Crystal & Space group & Method & Ordinary index n$_o$ at 589 nm (E ⊥ c) \\
\hline
CeAgFrCl$_6$ & P$\bar{3}$1c & ML-r²SCAN+rVV10 shifted to the HSE06 gap & 2.0 \\